Machine-learning estimates, not calculations

ML-predicted r²SCAN+rVV10 predicts that tetragonal TaAs (001) with an orthorhombic PdGe (101) overlayer has an ideal work of separation (W_sep) of 3.7 J/m^2. ML-predicted r²SCAN+rVV10 predicts that cubic PtSn2 (110) with a rhombohedral Ni3C (01-12) overlayer has an ideal work of separation (W_sep) of 2.9 J/m^2. ML-predicted r²SCAN+rVV10 predicts that hexagonal Mg (0001) with an orthorhombic FeB (110) overlayer has an ideal work of separation (W_sep) of 1.8 J/m^2. ML-predicted r²SCAN+rVV10 gives TiO2 (112) (I41/amd) with a bcc Mo (100) overlayer (remark: this method failed a lab check: work of separation) an ideal work of separation (W_sep) of 2 J/m^2.